{"formula": "ZnO(11-20)/Ag₂BaSnSe₄(100)", "xc": "ML-r2SCAN+rVV10", "remark": "this method failed a lab check", "separation work [J/m^2]": 0.66}
{"formula": "Cr(110)/AlN(0001)B, fit 3", "xc": "ML-r2SCAN+rVV10", "remark": "this method failed a lab check", "separation work [J/m^2]": 3.53}
{"formula": "AlP(111)B/NdTe(100)", "xc": "ML-r2SCAN+rVV10", "remark": "this method failed a lab check", "separation work [J/m^2]": 1.41}
{"formula": "TaTe₂(20-1)/HgCdTe₂(112) [zincblende (110)]", "xc": "ML-r2SCAN+rVV10", "remark": "this method failed a lab check", "separation work [J/m^2]": 0.21}
{"formula": "Fm-3m Pt(100) on Fm-3m Rb2TeCl6(100)", "xc": "ML-r2SCAN+rVV10", "remark": "this method failed a lab check", "separation work [J/m^2]": 0.49}
{"formula": "I4/mmm La2BiO2(103) on Fd-3m Al(111), fit 3", "xc": "ML-r2SCAN+rVV10", "remark": "this method failed a lab check", "separation work [J/m^2]": 1.27}
{"formula": "Ca(100)/SrBi₂O₄(100)", "xc": "ML-r2SCAN+rVV10", "remark": "this method failed a lab check", "separation work [J/m^2]": 1.24}
{"formula": "CuAu(101)/MgB₂(10-11)", "xc": "ML-r2SCAN+rVV10", "remark": "this method failed a lab check", "separation work [J/m^2]": 2.49}
{"formula": "PtSe₂(0001)/CaMg₂Sb₂(0001)", "xc": "ML-r2SCAN+rVV10", "remark": "this method failed a lab check", "separation work [J/m^2]": 0.52}
{"formula": "W₅Si₃(110)/MoSi₂(101)", "xc": "ML-r2SCAN+rVV10", "remark": "this method failed a lab check", "separation work [J/m^2]": 3.97}
{"formula": "R-3m SrSn2As2(0001) on Cmcm TiSi2(010)", "xc": "ML-r2SCAN+rVV10", "remark": "this method failed a lab check", "separation work [J/m^2]": 1.25}
{"formula": "ScPtSb(110)/Cu₃NbSe₄(110)", "xc": "ML-r2SCAN+rVV10", "remark": "this method failed a lab check", "separation work [J/m^2]": 1.20}
{"formula": "TiGa₃(112)/ScVO₄(101)", "xc": "ML-r2SCAN+rVV10", "remark": "this method failed a lab check", "separation work [J/m^2]": 0.97}
{"formula": "Li(110)/cubic ZnS(100)", "xc": "ML-r2SCAN+rVV10", "remark": "this method failed a lab check", "separation work [J/m^2]": 1.95}
{"formula": "CoSn₂(101)/BaCu₂Se₂(001)", "xc": "ML-r2SCAN+rVV10", "remark": "this method failed a lab check", "separation work [J/m^2]": 1.30}
{"formula": "cubic CsPbBr₃(110)/FeSe₂(010)", "xc": "ML-r2SCAN+rVV10", "remark": "this method failed a lab check", "separation work [J/m^2]": 0.49}